Surrogate-model predictions for possibly hypothetical materials:

| Formula | Symmetry | Functional | ΔE_f [eV per atom] |
|---|---|---|---|
| Sr6Co(CN2)2N3 | P2_12_12, No. 18 | ML-r²SCAN | -0.85 |
| Mg6Ge2Si | P-62m, No. 189 | ML-r²SCAN | -0.21 |
| BaAgSbSe3 | C2/c, No. 15 | ML-r2SCAN+rVV10 | -0.96 |
| Cu2Fe3CrO8 | P222_1, No. 17 | ML-r²SCAN | -1.53 |
| La6PdCu5 | Cmmm, No. 65 | ML-r²SCAN | -0.23 |
| Mn5Mo3S11 | Aem2 | ML-r2SCAN+rVV10 | -0.91 |
| Na2ReCl6 | R-3 | ML-r2SCAN+rVV10 | -1.48 |
| KBa2IO6 | Fm-3m, No. 225 | ML-r²SCAN | -1.93 |
| Hf2FeS5 | P2_1/c, No. 14 | ML-r²SCAN | -1.45 |
| Ag20Sn2Se11 | P-1, No. 2 | ML-r2SCAN+rVV10 | -0.11 |
| Y2Lu12Al3Co38Ru9 | F-43m, No. 216 | ML-r²SCAN | -0.22 |
| Ca3YNi4 | Amm2, No. 38 | ML-r²SCAN | -0.12 |
| Pd4PtAu | P4/mmm, No. 123 | ML-r²SCAN | -0.03 |
| Ba2MgGe3O9 | P222_1, No. 17 | ML-r2SCAN+rVV10 | -2.50 |
| RbMgAlF6 | Pnma, No. 62 | ML-r2SCAN+rVV10 | -3.78 |
| BiPdSnO6 | P-31c, No. 163 | ML-r²SCAN | -1.07 |